Neural-network predictions.

At the ML-r2SCAN+U+rVV10 level, Hf3H8CuN2O6 [#19] shows a distance to the next valence band of its spin of 0.007 eV. According to ML-r2SCAN, BaRh6Si4 [#187] has an elastic constant (C12) of 126 GPa.